Surrogate-model predictions

Compound  Symmetry  System  Method  Remark  Triple donor level (3+/2+) below Ec [eV]
wurtzite ZnO  P63mc  I on O's site next to interstitial Cu  estimated HSE06 hybrid DFT  shallow levels aren't counted  2.15